Estimated by a model fitted to DFT

Crystal & Method & Remark & Work of separation [J/m²] \\
\hline
TiSi$_2$(111) [Fddd]/ε-GaSe(0001) interface & surrogate r2SCAN+rVV10 & this method failed a lab check: work of separation & 0.3 \\
CrB-type TaB(001)/rock-salt NiO(100) interface & surrogate r2SCAN+rVV10 & this method failed a lab check: work of separation & 2.3 \\
fcc Au(111)/SnSe(111) [Cmcm] interface & surrogate r2SCAN+rVV10 & this method failed a lab check: work of separation & 1 \\
tetragonal HfSiS(001)/bcc V(110) interface & surrogate r2SCAN+rVV10 & - & 3.1 \\
B2 YAg(110)/delafossite CuCrO$_2$(11$\bar{2}$0) interface & surrogate r2SCAN+rVV10 & this method failed a lab check: work of separation & 2.7 \\
1T'-MoTe$_2$(001)/orthorhombic CaSO$_4$(100) interface & surrogate r2SCAN+rVV10 & this method failed a lab check: work of separation & 0.2 \\
P63/mmc Co(10-10) on P21/c Bi2O3(010) & surrogate r2SCAN+rVV10 & this method failed a lab check: work of separation & 1.1 \\
Li(110) on N-ended Ta2N(0001) (ε-Fe2N structure) & surrogate r2SCAN+rVV10 & this method has passed no lab check, and failed one on pairs that react & 2.8 \\
Pm-3m NiAl(110) on Pm-3m PbTiO3(100) & surrogate r2SCAN+rVV10 & this method failed a lab check: work of separation & 1.5 \\
rhombohedral RbLuO$_2$(10$\bar{1}$4)/tetragonal GeO$_2$(110) interface & surrogate r2SCAN+rVV10 & - & 0.9 \\
hexagonal Dy(0001)/α-ThSiO$_4$(100) interface & surrogate r2SCAN+rVV10 & this method failed a lab check: work of separation & 1.8 \\
cubic Ir(110)/cubic Si(100) interface & surrogate r2SCAN+rVV10 & this method failed a lab check: work of separation & 5 \\
α-Pt$_2$Si(101)/orthorhombic PtSi(100) interface & surrogate r2SCAN+rVV10 & - & 2.6 \\
hcp Tl(0001)/cubic VH$_2$(110) interface & surrogate r2SCAN+rVV10 & - & 1.2 \\
F-43m ZnS(110) on Ia-3 Tm2O3(110) & surrogate r2SCAN+rVV10 & - & 1.3 \\
cubic NaCl(100)/orthorhombic LaInO$_3$(100) interface & surrogate r2SCAN+rVV10 & - & 0.5 \\
tetragonal Sn(110)/hexagonal Ti$_2$AlC(0001) interface & surrogate r2SCAN+rVV10 & - & 3.3 \\
hcp Os(10$\bar{1}$1)/trigonal TiS$_2$(0001) interface & surrogate r2SCAN+rVV10 & this method failed a lab check: work of separation & 2.1 \\
P6/mmm LaZn5(0001) on Pm-3m TmTl(110) & surrogate r2SCAN+rVV10 & - & 2.2 \\
cubic ZnGa$_2$O$_4$(111)/hexagonal K$_3$P(10$\bar{1}$0) interface & surrogate r2SCAN+rVV10 & - & 2.3 \\
Fm-3m Cu(110) on Pbca HfO2(010) & surrogate r2SCAN+rVV10 & this method failed a lab check: work of separation & 1.4 \\
tetragonal SrTiN$_2$(001)/sodalite-type Ca$_4$Al$_6$O$_{13}$(100) interface & surrogate r2SCAN+rVV10 & - & 1.4 \\
hexagonal GaS(0001)/zircon-type TbAsO$_4$(100) interface & surrogate r2SCAN+rVV10 & - & 0.4 \\
tetragonal Cr$_5$B$_3$(001)/defect chalcopyrite ZnAl$_2$Se$_4$(100) interface & surrogate r2SCAN+rVV10 & this method failed a lab check: work of separation & 2.2 \\
P4/mmm NbIr(100) on Cmcm ZrSi2(021) & surrogate r2SCAN+rVV10 & - & 4.4 \\
CuPd(110) on NiSi(011) (MnP structure) & surrogate r2SCAN+rVV10 & this method has passed no lab check, and failed one on pairs that react & 3.6 \\
rhombohedral Bi$_3$Se$_4$(0001)/rhombohedral Ga$_2$O$_3$(0001) interface & surrogate r2SCAN+rVV10 & this method failed a lab check: work of separation & 0.4 \\
P213 PtAl(110) on C2/m CuAl(001) & surrogate r2SCAN+rVV10 & - & 3.3 \\
cubic Sr$_3$SnO(100)/tetragonal Ta$_2$B(001) interface & surrogate r2SCAN+rVV10 & - & 1.9 \\
Pm-3m MgAu(100) on Pm-3n Nb3Sn(100) & surrogate r2SCAN+rVV10 & - & 2.9 \\
trigonal TiSe$_2$(0001)/hexagonal LaZn$_5$(0001) interface & surrogate r2SCAN+rVV10 & - & 1.2 \\
4H-type SiC(10$\bar{1}$0) with a CuZn(110) overlayer & surrogate r2SCAN+rVV10 & this method failed its lab check & 2.6 \\